{"compound": "zinc telluride–indium antimonide heterointerface (substrate: CdTe(001))", "method": "ML-HSE06 + SOC", "remark": "this method failed a lab check", "valence band offset ΔEv (positive if lower in InSb) [eV]": -0.53}
{"compound": "cubic PdWTi2", "space_group": "Fm-3m", "method": "ML-HSE", "predicted electronic band gap [eV]": 0.00}
{"compound": "Ag2AuCl6", "space_group": "P21/c", "method": "ML-HSE", "predicted electronic band gap [eV]": 0.00}
{"compound": "amorphous Cu43La39Al18 oxide", "method": "ML-r²SCAN", "remark": "a learned potential made the glass", "zero-frequency dielectric constant": 18.0}